Estimates, from a fitted model

Columns: ML-estimated band gap [eV]; ML-estimated enthalpy of formation ΔH_f [eV atom⁻¹]
Cs₃Hg₀.₈N₀.₂Br₅: 2.94, -1.53
O₂SbTl: 2.27, -1.19
As₂BeGe: 1.44, -0.21
Zn₀.₂₅Cd₀.₇₅F₂: 6.62, -2.46
CsNaPrTaO5: 4.42, -2.99
Cs₀.₈K₀.₂HgSbSe₃: 1.70, -0.58
Ag₄AlIn₉S₂₀Tl₆: 2.10, -0.62
ErH₃C₃O₆: 5.26, -1.55
Fddd Na₂NbSe₄Tl: 2.00, -0.92
Ba₂HfIrO₆: 1.04, -2.77
Bi₂La₈S₁₅: 1.66, -2.01
Ba₀.₉₉₉Eu₀.₀₀₁ZnSi₂O₆: 5.66, -3.02
Sc(LiSe)3: 2.11, -1.62
Nd0.94Sm0.06N: 1.34, -1.65
LiS₃Tm: 2.19, -1.67
CsBiTe2: 0.54, -0.63
LaPS₄: 3.56, -1.34
Pm3̄m Ba₀.₈Ca₀.₂NbO₂N: 2.04, -2.52
Cu2InAlS4: 2.27, -0.82
La₃Fe₀.₈₅Ni₀.₁₅GaS₇: 1.63, -1.87
AsClHg₃Se₄: 2.15, -0.32
Tl4Ag9(SbS3)4: 1.80, -0.25
P21/c K2LaP1.3Sb0.7S7: 2.60, -1.19
Be₀.₉₈Zn₀.₀₂Te: 2.86, -0.49